Estimated by a model fitted to DFT

{"compound": "film of YbHg(111) [Pm-3m] on W(110) [Im-3m]", "method": "ML-r2SCAN+rVV10", "work of separation per unit area [J/m^2]": 2.6}
{"compound": "film of PdCu3(100) [Pm-3m] on RhSi(100) [P213]", "method": "ML-r2SCAN+rVV10", "work of separation per unit area [J/m^2]": 3.02}
{"compound": "Tl(0001)–CaTiO3(001) interface", "method": "ML-r2SCAN+rVV10", "remark": "this method failed a lab check: a work of adhesion's change between two substrates", "interface separation energy [J/m^2]": 0.45}
{"compound": "film of PdSb2(100) [Pa-3] on Mg2Ge(110) [Fm-3m]", "method": "ML-r2SCAN+rVV10", "remark": "this method failed a lab check: work of separation", "work of separation per unit area [J/m^2]": 1.22}